This document contains no calculations or measurements, only machine-learned estimates of what each named method would give. Some random noise has been added.

Turning to one C atom in an interstitial position at the interface of Er5Si3 (Mn5Si3 type) on Si(001) (remark: an idealized interface), the ML-r2SCAN dopant segregation energy amounts to -2.9 eV.
For the best-site segregation energy for an interface between Ta5Si3 and SiGe(001) containing Te on the Si sublattice (remark: an idealized interface), the ML-r2SCAN value is about -2.3 eV.
The dopant segregation energy (positive if the dopant prefers the semiconductor interior to every interface site) that ML-r2SCAN assigns to an extra Ta atom between lattice sites where NiSi (MnP type) meets Ge(111) (remark: an idealized interface) is -2.64 eV.
If you need the segregation energy (dopant energy at the best interface site minus that inside the semiconductor) for the Mg/Ge(001) interface with an interstitial B atom (remark: an idealized interface), ML-r2SCAN gives -3.2 eV.
If ML-r2SCAN is used for the Mo_i defect located at the Si(111)/Y boundary (remark: an idealized interface), the resulting segregation energy (best interface site versus semiconductor bulk, negative values favour pile-up) is -1.4 eV.
For the segregation energy of a substitutional In atom located at the SiGe(110)/Ni boundary (remark: an idealized interface), ML-r2SCAN yields -0.5 eV.
ML-r2SCAN | interstitial Cr at the interface between Zr2Cu and Si(001) (remark: an idealized interface) | segregation energy (final minus initial energy as the dopant leaves the semiconductor interior for the best interface site) | -2.2 eV
The ML-r2SCAN dopant segregation energy (best interface site relative to the semiconductor interior, negative if the interface is preferred) for Li (bcc) on SiGe(001) with Sb occupying one Si site at the interface (remark: an idealized interface) is -0.6 eV.
